Compound & Space group & Method & Remark & Result \\
\hline
Mg$_4$VO$_5$ & I4/m, #87 & ML-r²SCAN+U and HSE06 & - & static dielectric constant 9 \\
Pb(111) bonded to Si-terminated W5Si3-structured W$_5$Si$_3$(110) & - & ML-r²SCAN+rVV10 & this method failed a lab check & reversible work per unit area to separate the interface into two free surfaces 1.2 J m⁻² \\
cubic antiperovskite trisodium oxybromide & - & ML-r²SCAN+rVV10 & without LO-TO splitting & maximum zone-center phonon frequency (no LO-TO splitting) 375 cm-1 \\
Ru(0001) bonded to tugarinovite-structured MoO$_2$($\bar{1}$01) & - & ML-r²SCAN+rVV10 & this method failed a lab check & reversible work per unit area to separate the interface into two free surfaces 2.2 J m⁻² \\